Calculated results with some random noise added

formula  symmetry  system  method  remark  result
monoclinic HfO2  -  nearest-neighbor pair of substitutional La on the Hf sublattice and La replacing a Hf atom  approximate HSE06  the host may rearrange around La_Hf–La_Hf(0)  charge-neutral pair binding energy 0.85 eV
4H-SiC  -  complex of C in place of one Si atom and Mg substituting for Si  approximate HSE06  -  transition level above valence band (0/-1) 0.64 eV
HfZrO4  Pc  C on the O site next to La in place of one Hf atom, an ordered alloy  approximate HSE06  -  stabilization energy of the pair in C_O(-2) + La_Hf(-1) → C_O–La_Hf(-3) -0.39 eV